Approximate values from a learned model for real and hypothetical materials (not simulated directly)

Formula & Space group & Case & Functional & Remark & Result \\
\hline
amorphous In43Si27Se30 & - & - & ML-r2SCAN+rVV10 & a learned potential made the glass & Young's modulus 45.6 GPa \\
LiPN2 & I-42d & - & ML-r²SCAN & - & effective mass of a hole (m*$_{h}$) 1.37 mₑ \\
NaCaTa3O7(TeO3)Cl2 & P212121 & temperature: 300 & ML-r²SCAN & - & r2SCAN-BTE orientationally averaged lattice thermal conductivity at 300 K in the isotopically pure limit 1.15 W/mK \\
Si$_{47}$C$_{45}$N$_{8}$ glass (2.301 g/cc) & - & - & ML-r2SCAN+rVV10 & a learned potential made the glass & Young's modulus 180 GPa \\
I-4 Zr3Te(110) on F-43m CdSe(100) & - & - & ML-r2SCAN+rVV10 with HSE06 band edges & this method failed a lab check & Schottky barrier Φ$_{n}$ 0.02 eV \\
trigonal CoSnS$_{3}$(0001) & P$\bar{3}$1m, #162 & - & ML-r2SCAN+rVV10 & - & valence band maximum below the vacuum level 5.59 eV \\
monoclinic Ba$_{2}$MgCrO$_{6}$ & C2/m, #12 & - & ML-r2SCAN+U & - & effective mass of electrons 2.66 mₑ \\
YRh$_{2}$ on top of BAs(001) & - & - & ML-r2SCAN with HSE06 band edges & this method failed a lab check & Schottky barrier Φ$_{n}$ 1.19 eV \\
monoclinic C$_{32}$H$_{20}$Cl$_{4}$Li$_{2}$N$_{2}$O$_{8}$ & C2/m, #12 & - & ML-r2SCAN+rVV10 & - & estimated energy gap 2.56 eV \\
rhombohedral Cr$_{4}$GaGe$_{3}$ & R3, #146 & - & ML-r²SCAN & - & free-carrier plasma frequency 1.94 eV \\
trigonal NaNb$_{3}$N$_{4}$(0001) & P$\bar{3}$m1, #164 & - & ML-r²SCAN & - & E$_{vac}$ − E$_{F}$ 2.48 eV \\
In2GaP3 & P4/nbm & - & ML-r²SCAN & - & bulk modulus 70 GPa \\
orthorhombic KSnGaS$_{3}$ & Amm2, #38 & - & ML-HSE06 & - & ΔH$_{f}$ -0.88 eV per atom \\
La(111) on Pd2Si(10−11) (Fe2P structure) & - & - & ML-r2SCAN+rVV10 & this method failed a lab check & ideal work of separation 2.95 J m-2 \\
amorphous Ga93Sn7 oxide & - & - & ML-r²SCAN & a learned potential made the glass & static dielectric constant ε$_{0}$ 11.5 \\
trigonal GeSiTe$_{3}$ & P$\bar{3}$1m, #162 & - & ML-r2SCAN+rVV10 & - & ΔH$_{f}$ -0.06 eV per atom \\
orthorhombic CaSc$_{2}$Te$_{4}$ & Pnma, #62 & calcium vacancy diffusion, ion charge: 2, path: the easiest & ML-r2SCAN on a learned potential's paths & - & migration barrier 1.08 eV \\
Mg2FeSbO6 & P21/m & (100) surface, from the bulk band edges & ML-HSE06 & - & valence band maximum below the vacuum level 7.25 eV \\
amorphous La73Mg27 oxynitride with 45% N & - & - & ML-r2SCAN+rVV10 & a learned potential made the glass & energy of formation from the elements -2.36 eV per atom \\
Ia-3 La2O3(110) on Cmce Bi2TeO6(010) & - & - & ML-r2SCAN+rVV10 with HSE06 band edges & - & valence band offset E$_{v}$(La$_{2}$O$_{3}$) − E$_{v}$(Bi$_{2}$TeO$_{6}$) 0.18 eV \\
hexagonal Y$_{2}$HfTh$_{2}$O$_{9}$ & P6$_{3}$, #173 & - & ML-DD-r2SCANH with spin-orbit coupling & - & estimated energy gap 6.42 eV \\
orthorhombic V$_{3}$BO & Cmcm, #63 & vanadium vacancy diffusion, path: the easiest & ML-r2SCAN on a learned potential's paths & - & migration barrier 1.99 eV \\
orthorhombic Li$_{2}$HgPb$_{5}$(130) & Cmcm, #63 & - & ML-r²SCAN & - & surface energy σ 0.32 J m-2 \\
monoclinic MgBiTaO$_{5}$ & P2$_{1}$/c, #14 & - & ML-r²SCAN & - & G 55 GPa \\
cubic LuTi$_{7}$N$_{8}$ & Fm$\bar{3}$m, #225 & - & ML-r²SCAN & - & bulk resistivity at room temperature 25.3 μΩ·cm \\
Ba2SiO4 & Pnma & interstitial O, in the growth that favours it most & ML-r2SCAN with HSE06 band edges & further charges may be stable & E$_{form}$ (E$_{F}$ at midgap) 1.71 eV \\
trigonal BaSi$_{4}$O$_{9}$ & P321, #150 & $\mathrm{Cl_{O}}$, optimal growth conditions for forming the defect & ML-r2SCAN with HSE06 band edges & further charges may be stable & E$_{form}$ (E$_{F}$ at midgap) 2.16 eV \\
triclinic PbSc$_{4}$Si$_{2}$O$_{12}$ & P$\bar{1}$, #2 & - & ML-r²SCAN & - & ΔH$_{f}$ -3.15 eV per atom \\
monoclinic NaGaGe$_{2}$O$_{6}$ & C2/c, #15 & - & ML-HSE06 & - & electronic part of the relative permittivity (ε$_{el}$) 3.12 \\
monoclinic LaGe$_{2}$N$_{3}$ & C2/m, #12 & - & ML-r²SCAN & - & ΔH$_{f}$ -0.61 eV per atom \\
monoclinic LiZnCl$_{3}$ & C2/m, #12 & - & ML-r2SCAN+rVV10 & - & effective mass of a hole (m*$_{h}$) 2.70 mₑ \\
trigonal KAlSiO$_{4}$ & P3m1, #156 & - & ML-r2SCAN+rVV10 & without LO-TO splitting & ω$_{max}$(Γ) 1126 cm⁻¹ \\